Machine-learning estimates (not first-principles results)

At the ML model of a dielectric-dependent hybrid+SOC level, the Sr0.5Pb0.5SnO3/YGaO3 heterojunction grown on NaTa0.25Nb0.75O3(001) (remark: this method failed a lab check) shows a VBO (Sr0.5Pb0.5SnO3 − YGaO3) of 0.81 eV.

According to an ML model of a dielectric-dependent hybrid+SOC, β-AlGaO3/β-Al1.5Ga0.5O3 on β-Al0.5Ga1.5O3(−201) (remark: this method failed a lab check) has a VBO (β-AlGaO3 − β-Al1.5Ga0.5O3) of 0.19 eV.

At the ML model of a dielectric-dependent hybrid+SOC level, β-Al1.5In0.25Ga0.25O3/β-Al1.25In0.25Ga0.5O3 on β-Al0.5Ga1.5O3(001) (remark: this method failed a lab check) shows a VBO (β-Al1.5In0.25Ga0.25O3 − β-Al1.25In0.25Ga0.5O3) of -0.08 eV.

According to an ML model of a dielectric-dependent hybrid+SOC, AgNbO3/CaHf0.25Sn0.75O3 on Ba0.5Pb0.5Hf0.25Sn0.75O3(001) (remark: this method failed a lab check) has a VBO (AgNbO3 − CaHf0.25Sn0.75O3) of 1.30 eV.

According to an ML model of a dielectric-dependent hybrid+SOC, the SrGeO3/Ba0.5Sr0.5Hf0.75Ti0.25O3 heterojunction grown on BiInO3(001) (remark: this method failed a lab check) has a VBO (SrGeO3 − Ba0.5Sr0.5Hf0.75Ti0.25O3) of 0.52 eV.

At the ML model of a dielectric-dependent hybrid+SOC level, the La0.5Y0.5InO3/LaInO3 heterojunction grown on Ba0.5Pb0.5SnO3(001) (remark: this method failed a lab check) shows a VBO (La0.5Y0.5InO3 − LaInO3) of -0.04 eV.

According to an ML model of a dielectric-dependent hybrid+SOC, the β-Al0.75In0.25GaO3/β-(Al0.375Ga0.625)2O3 heterojunction grown on β-Al0.5In0.5GaO3(001) (remark: this method failed a lab check) has a VBO (β-Al0.75In0.25GaO3 − β-Al0.75Ga1.25O3) of 0.01 eV.

At the ML model of a dielectric-dependent hybrid+SOC level, the β-Al1.25In0.5Ga0.25O3/β-Al0.25In0.5Ga1.25O3 heterojunction grown on β-In0.5Ga1.5O3(−201) (remark: this method failed a lab check) shows a VBO (β-Al1.25In0.5Ga0.25O3 − β-Al0.25In0.5Ga1.25O3) of -0.28 eV.

At the ML model of a dielectric-dependent hybrid+SOC level, SrZrO3/NaTa0.5Sb0.5O3 on Ba0.5Sr0.5TiO3(001) (remark: this method failed a lab check) shows a VBO (SrZrO3 − NaTa0.5Sb0.5O3) of 0.09 eV.

At the ML model of a dielectric-dependent hybrid+SOC level, the β-(In0.125Ga0.875)2O3/β-AlIn0.5Ga0.5O3 heterojunction grown on β-Al1.25In0.25Ga0.5O3(001) (remark: this method failed a lab check) shows a VBO (β-In0.25Ga1.75O3 − β-AlIn0.5Ga0.5O3) of -0.04 eV.

At the ML model of a dielectric-dependent hybrid+SOC level, the β-(In0.25Ga0.75)2O3/β-AlGaO3 heterojunction grown on β-Ga2O3(−201) (remark: this method failed a lab check) shows a VBO (β-In0.5Ga1.5O3 − β-AlGaO3) of 0.49 eV.

According to an ML model of a dielectric-dependent hybrid+SOC, the Y0.5Bi0.5InO3/AgSbO3 heterojunction grown on AgSbO3(001) (remark: this method failed a lab check) has a VBO (Y0.5Bi0.5InO3 − AgSbO3) of 0.34 eV.

At the ML model of a dielectric-dependent hybrid+SOC level, the KTa0.5Nb0.5O3/CaSnO3 heterojunction grown on Sr0.5Ca0.5HfO3(001) (remark: this method failed a lab check) shows a VBO (KTa0.5Nb0.5O3 − CaSnO3) of 0.78 eV.

According to an ML model of a dielectric-dependent hybrid+SOC, CaSnO3/Ba0.5Sr0.5TiO3 on SrTiO3(001) (remark: this method failed a lab check) has a VBO (CaSnO3 − Ba0.5Sr0.5TiO3) of -1.15 eV.

According to an ML model of a dielectric-dependent hybrid+SOC, the PbTi0.25Ge0.75O3/KTaO3 heterojunction grown on Sr0.5Pb0.5TiO3(001) (remark: this method failed a lab check) has a VBO (PbTi0.25Ge0.75O3 − KTaO3) of 1.03 eV.

According to an ML model of a dielectric-dependent hybrid+SOC, the CaSn0.75Ge0.25O3/CaSnO3 heterojunction grown on AgTa0.25Nb0.75O3(001) (remark: this method failed a lab check) has a VBO (CaSn0.75Ge0.25O3 − CaSnO3) of 0.16 eV.

At the ML model of a dielectric-dependent hybrid+SOC level, the BaZr0.5Sn0.5O3/LaScO3 heterojunction grown on Ca0.5Pb0.5HfO3(001) (remark: this method failed a lab check) shows a VBO (BaZr0.5Sn0.5O3 − LaScO3) of -0.58 eV.

According to an ML model of a dielectric-dependent hybrid+SOC, the KNbO3/Ca0.5Pb0.5Hf0.5Ge0.5O3 heterojunction grown on LSAT(001) (remark: this method failed a lab check) has a VBO (KNbO3 − Ca0.5Pb0.5Hf0.5Ge0.5O3) of -1.20 eV.

At the ML model of a dielectric-dependent hybrid+SOC level, Sr0.5Pb0.5SnO3/CaSnO3 on PrScO3(001) (remark: this method failed a lab check) shows a VBO (Sr0.5Pb0.5SnO3 − CaSnO3) of 1.22 eV.

According to an ML model of a dielectric-dependent hybrid+SOC, the La0.5Bi0.5ScO3/CaSnO3 heterojunction grown on LaGaO3(001) (remark: this method failed a lab check) has a VBO (La0.5Bi0.5ScO3 − CaSnO3) of 1.79 eV.

According to an ML model of a dielectric-dependent hybrid+SOC, the SrZr0.5Ti0.5O3/BaZrO3 heterojunction grown on LaInO3(001) (remark: this method failed a lab check) has a VBO (SrZr0.5Ti0.5O3 − BaZrO3) of 0.25 eV.

According to an ML model of a dielectric-dependent hybrid+SOC, La0.5Y0.5ScO3/BaZr0.25Sn0.75O3 on KTaO3(001) (remark: this method failed a lab check) has a VBO (La0.5Y0.5ScO3 − BaZr0.25Sn0.75O3) of 0.61 eV.

At the ML model of a dielectric-dependent hybrid+SOC level, the PbSn0.5Ti0.5O3/LaAl0.5Y0.5O3 heterojunction grown on BaHf0.75Sn0.25O3(001) (remark: this method failed a lab check) shows a VBO (PbSn0.5Ti0.5O3 − LaAl0.5Y0.5O3) of 0.70 eV.

At the ML model of a dielectric-dependent hybrid+SOC level, the La0.5Bi0.5YO3/SrZr0.75Ti0.25O3 heterojunction grown on SrZr0.75Sn0.25O3(001) (remark: this method failed a lab check) shows a VBO (La0.5Bi0.5YO3 − SrZr0.75Ti0.25O3) of 1.04 eV.

At the ML model of a dielectric-dependent hybrid+SOC level, the Ba0.5Sr0.5ZrO3/Ba0.5Pb0.5SnO3 heterojunction grown on Ba0.5Sr0.5ZrO3(001) (remark: this method failed a lab check) shows a VBO (Ba0.5Sr0.5ZrO3 − Ba0.5Pb0.5SnO3) of -0.32 eV.

At the ML model of a dielectric-dependent hybrid+SOC level, β-Al0.5In0.5GaO3/β-In0.25Ga1.75O3 on β-Al1.5In0.5O3(−201) (remark: this method failed a lab check) shows a VBO (β-Al0.5In0.5GaO3 − β-In0.25Ga1.75O3) of 0.27 eV.

According to an ML model of a dielectric-dependent hybrid+SOC, the Y0.5Bi0.5ScO3/YLuO3 heterojunction grown on SrZrO3(001) (remark: this method failed a lab check) has a VBO (Y0.5Bi0.5ScO3 − YLuO3) of 0.33 eV.

At the ML model of a dielectric-dependent hybrid+SOC level, the PbSn0.5Ti0.5O3/K0.5Na0.5TaO3 heterojunction grown on SrTiO3(001) (remark: this method failed a lab check) shows a VBO (PbSn0.5Ti0.5O3 − K0.5Na0.5TaO3) of 1.07 eV.

According to an ML model of a dielectric-dependent hybrid+SOC, the Ba0.5Sr0.5HfO3/LaLuO3 heterojunction grown on Sr0.5Pb0.5TiO3(001) (remark: this method failed a lab check) has a VBO (Ba0.5Sr0.5HfO3 − LaLuO3) of -0.88 eV.

At the ML model of a dielectric-dependent hybrid+SOC level, AgSbO3/Sr0.5Pb0.5Hf0.5Ge0.5O3 on SrHfO3(001) (remark: this method failed a lab check) shows a VBO (AgSbO3 − Sr0.5Pb0.5Hf0.5Ge0.5O3) of -0.06 eV.

At the ML model of a dielectric-dependent hybrid+SOC level, the β-Al0.75In0.5Ga0.75O3/β-AlIn0.5Ga0.5O3 heterojunction grown on β-Al0.5Ga1.5O3(−201) (remark: this method failed a lab check) shows a VBO (β-Al0.75In0.5Ga0.75O3 − β-AlIn0.5Ga0.5O3) of 0.07 eV.

According to an ML model of a dielectric-dependent hybrid+SOC, the Ba0.5Pb0.5TiO3/K0.5Na0.5Ta0.25Nb0.75O3 heterojunction grown on BiInO3(001) (remark: this method failed a lab check) has a VBO (Ba0.5Pb0.5TiO3 − K0.5Na0.5Ta0.25Nb0.75O3) of 0.51 eV.